Approximate values: calculated results with some random noise added.

At the approximate HSE06 hybrid DFT level, the pairing energy (neutral defects, positive means attraction) for a substitutional B impurity paired with the O interstitial in diamond cubic Si is -0.11 eV.
The approximate HSE06 hybrid DFT data give the barrier to long-range migration in three dimensions for migration of the B_Ga–V_Ga pair in zinc-blende GaAs (F-43m, q = -3) as 3.18 eV.
The approximate HSE06 hybrid DFT value of the segregation energy from bulk AlN for beryllium substituted for aluminum or gallium at the interface between AlN and the GaN(0001) substrate (2.85×10¹⁴ per cm²) is 0.02 eV.
Evaluating the pairing energy (neutral defects, positive means attraction) for In at the Zn position paired with S at the O position in wurtzite ZnO (P63mc) with approximate HSE06 hybrid DFT gives -0.20 eV.
Method: approximate r²SCAN (Ansatz, on a learned potential's structure, mesh ang: 24); property: mean segregation energy ΔE_seg per point defect; structure: a Σ3(112) boundary in tungsten containing an interstitial oxygen impurity at site 1; value: -1.75 eV.
The approximate r2SCAN meta-GGA prediction for the energy of the highest saddle point for an impurity jump of Ta migration by the vacancy mechanism in HfO2 (Pca21, polar orthorhombic, on Hf's site, paired with a vacancy of Hf, charge -3) is 2.8 eV.
Approximate r²SCAN+rVV10 with HSE06 band edges predicts the barrier height for holes going from MgAl2Se4 to BiBrTe for BiBrTe/MgAl2Se4 bilayer (remark: this method failed a lab check: barrier for holes) to be about 0.82 eV.
Based on approximate r2SCAN meta-GGA, the activation barrier for 3D migration (upper bound) for interstitial S (S_i) diffusion in 4H-SiC (P63mc, q = 0) is estimated at about 1.58 eV.
In the approximate HSE06 hybrid DFT description of interstitial Ag (Ag_i) diffusion in rutile TiO2 (P42/mnm, q = +2, unpaired electrons: 1) (remark: The test that the top is a first-order saddle didn't settle), the E_mig along [0 0 1] is 0.51 eV.
The approximate r²SCAN+rVV10 result for the unrelaxed interfacial cleavage energy of Sb2Te3 monolayer/Os(10-10) (remark: the sheet didn't stay whole) is 3.8 J/m^2.
Using approximate r²SCAN+rVV10 with HSE06 band edges, we find that the barrier height for electrons going from GaS to HfNI for HfNI on GaS is about -0.25 eV.
In the case of hexagonal ZrB2(0001) on a hexagonal WS2(0001) substrate (remark: this method failed a lab check: a barrier's change between two metals on one substrate), the n-type barrier height from approximate r²SCAN+rVV10 with HSE06 band edges is 0.29 eV.
Method: approximate r²SCAN+rVV10 with HSE06 band edges; property: barrier height for electrons going from ZrS2 to ZrSe2; structure: ZrSe2/ZrS2 bilayer; value: about -0.26 eV.
If you need the pairing energy ((Al_In-Si_In)^{+2} from Al_In^{+1} + Si_In^{+1}, positive means attraction) for Al on In's site next to Si on In's site in bixbyite In2O3 (Ia-3), approximate HSE06 hybrid DFT gives 0.66 eV.
For a system consisting of a body-centered cubic Nb(100)/monoclinic HfZrO4(001) [ferroelectric hafnia (100)] junction (remark: this method failed a lab check: work of separation), the approximate r²SCAN+rVV10 work of separation is 2.61 J/m^2.
